Within ML-r²SCAN + spin-orbit coupling, K<sub>2</sub>PbSe<sub>6</sub>H<sub>6</sub> (space group R-3, #148) is found to have a spin-splitting strength α in the conduction band of 0.0000 eV Å.

Within ML-DFT-r2SCAN, AlLuCO (space group P6<sub>3</sub>mc, #186) is found to have an estimated slope of E<sub>g</sub> versus the natural logarithm of volume of 0.48 eV.

Within ML-DFT-r2SCAN, BaCeSb (space group P4/mmm, #123) is found to have an interband contribution to ε<sub>2</sub> at 5 eV of 7.48.

MoPt3Si5 (space group Pca21) was studied in ML-r²SCAN+rVV10, where its average volume per atom equals 14.9 Å³ per atom.

Within ML-DFT-r2SCAN, Cu<sub>3</sub>In<sub>4</sub>Al<sub>2</sub>Ta<sub>21</sub> (space group I4mm, #107) is found to have an average volume per atom of 17.9 Å³ per atom.

Zr3S (space group Cmcm) was studied in ML-DFT-r2SCAN, where its reflectivity at 450 nm equals 53.1 %.

Within ML-DFT-r2SCAN, Pt2PdSn2 (space group P4/mbm) is found to have an interband contribution to ε<sub>2</sub> at 1 eV of 32.0.

Within ML-DFT-r2SCAN, MoMg<sub>3</sub>O<sub>6</sub> (space group P2<sub>1</sub>/c, #14) is found to have an elastic anisotropy index Aᵁ of 0.217.

Pt<sub>4</sub>Pd<sub>16</sub>Ag<sub>3</sub>Mg<sub>12</sub>La (space group I4/mmm, #139) was studied in ML-DFT-r2SCAN, where its percentage of solar radiation absorbed by an opaque slab equals 35.6 %.

Within ML-DFT-r2SCAN, Al<sub>4</sub>Au<sub>3</sub>MgCa<sub>2</sub> (space group P-4m2, #115) (remark: probably metallic, and in good metals electrons carry most of the heat) is found to have a κ<sub>ph</sub>,min of 0.611 W m-1 K-1.

a cubic NaF (100)/orthorhombic YBO<sub>3</sub> (100) stack was studied in ML-r²SCAN+rVV10, where its potential step due to the interface dipole equals -1.02 eV.

Within ML-r²SCAN+rVV10 shifted to the HSE06 gap, Ba₁₀As₄SeSO₂ (space group Amm2) is found to have a coefficient of direct absorption for 589 nm light of 6.6 per μm.